Output of a DFT surrogate for known or invented materials (not simulated directly).

Formula; Space group; Method; Result
NiIr2Cu; P4mm; ML-DFT-r2SCAN; ħω_p 5.30 eV
AlRh2; I41/amd; ML-r2SCAN, from the Fermi surface; average plasma frequency ω_p 3.94 eV
BaZnMgAu2; I-4m2; ML-DFT-r2SCAN; ħω_p 4.88 eV
Y3Co2Si3; C2/m; ML-DFT-r2SCAN; ħω_p 2.20 eV
SrCuMnSe3; P21/m; ML-r2SCAN+rVV10; ħω_p 1.55 eV
Fe5Ir; Cmmm; ML-DFT-r2SCAN; ħω_p 5.22 eV
Ti10CuIr6Rh6Au; Immm; ML-DFT-r2SCAN; ħω_p 2.96 eV
Sc2BiP; R-3m; ML-DFT-r2SCAN; ħω_p 3.16 eV
LaCo12; I4/mmm; ML-DFT-r2SCAN; ħω_p 3.76 eV
Eu3AgPdO6; R-3c; ML-DFT-r2SCAN; ħω_p 0.69 eV
V4GeSiC2; P-6m2; ML-DFT-r2SCAN; ħω_p 3.93 eV
Ba6AgN2; C2/m; ML-r2SCAN+rVV10, from the Fermi surface; average plasma frequency ω_p 1.54 eV
LaPd5Bi3; Cmcm; ML-DFT-r2SCAN; ħω_p 2.98 eV
Ca4Cu2Ga3; C2/m; ML-DFT-r2SCAN; ħω_p 3.39 eV
La2YBiN; P4/mmm; ML-r2SCAN+rVV10; ħω_p 4.29 eV
AlPdAu; I4mm; ML-DFT-r2SCAN; ħω_p 7.39 eV